# Estimates from a network trained on simulations for possibly hypothetical materials (not first-principles results)

tetragonal germanium diarsenide in P-421m by ML-r²SCAN -> maximum phonon gap width Δω_max 19 cm^-1
cubic MgFe3C (magnesium iron carbide) in Pm-3m by ML-r²SCAN -> maximum phonon gap width Δω_max 214 cm^-1
IrSbSe in P213 by ML-r²SCAN -> maximum phonon gap width Δω_max 12 cm^-1
SrMgCu2F8 in I-4 by ML-r²SCAN -> maximum phonon gap width Δω_max 26 cm^-1
monoclinic Co4 Eu4 Mg1 Ni1 O14 in C2/c by ML-r²SCAN -> maximum phonon gap width Δω_max 10 cm^-1
orthorhombic FrBa2F5 (francium barium fluoride) in Imma by ML-r²SCAN -> maximum phonon gap width Δω_max 10 cm^-1
triclinic Na24Er7LuBr48 (sodium erbium lutetium bromide) in P-1 by ML-r²SCAN+rVV10 -> maximum phonon gap width Δω_max 7 cm^-1
cubic Bi4Sn3O12 (bismuth tin oxide) in I-43d by ML-r²SCAN -> maximum phonon gap width Δω_max 120 cm^-1
cubic cesium fluoride in Fm-3m by ML-r²SCAN -> maximum phonon gap width Δω_max 27 cm^-1
orthorhombic GdLu7O12 (gadolinium lutetium oxide) in I212121 by ML-r²SCAN -> maximum phonon gap width Δω_max 45 cm^-1
Ba7PuSi2Rh5 in P42mc by ML-r²SCAN -> maximum phonon gap width Δω_max 94 cm^-1
orthorhombic Os3S (osmium sulfide) in Cmcm by ML-r²SCAN -> maximum phonon gap width Δω_max 40 cm^-1
orthorhombic CaCo2As2 (calcium cobalt arsenide) in Fmmm by ML-r²SCAN -> maximum phonon gap width Δω_max 2 cm^-1
Na2CeCu2S4 in C2/m by ML-r²SCAN -> maximum phonon gap width Δω_max 11 cm^-1
triclinic Ca2CrWO6 (calcium chromium tungsten oxide) in P-1 by ML-r²SCAN+U -> maximum phonon gap width Δω_max 75 cm^-1
triclinic Ge4 O10 Zr1 in P-1 by ML-r²SCAN+rVV10 -> maximum phonon gap width Δω_max 7 cm^-1
monoclinic C2 F6 La2 Na2 O4 in C2/c by ML-r²SCAN -> maximum phonon gap width Δω_max 432 cm^-1
orthorhombic Ba5 O1 Te4 in Immm by ML-r²SCAN+rVV10 -> maximum phonon gap width Δω_max 35 cm^-1
Heusler YPd2In by ML-r²SCAN -> maximum phonon gap width Δω_max 10 cm^-1
triclinic Cd16 S4 Se3 Te9 in P1 by ML-r²SCAN -> maximum phonon gap width Δω_max 41 cm^-1
monoclinic Y2V3Ge4 (yttrium vanadium germanide) in P21/c by ML-r²SCAN -> maximum phonon gap width Δω_max 0 cm^-1
orthorhombic Cu3 In1 O12 Rh3 Tl2 in Pbca by ML-r²SCAN -> maximum phonon gap width Δω_max 7 cm^-1
TaNi4 in I4/m by ML-r²SCAN -> maximum phonon gap width Δω_max 0 cm^-1
tetragonal Cs3ZnH5 (cesium zinc hydride) in I4/mcm by ML-r²SCAN -> maximum phonon gap width Δω_max 618 cm^-1